A fitted model's guesses for materials that may not exist (not first-principles results).

| crystal | space group | case | functional | result |
|---|---|---|---|---|
| Zn4Ni3Sc2(151) surface | Fmmm, no. 69 | - | ML-RPBE | H adsorption energy (RPBE) -0.6 eV |
| Sr3ZrSbN | C2/c | (010) surface | ML-BEEF-vdW, on RPBE's structures | H adsorption energy (BEEF-vdW) -0.7 eV |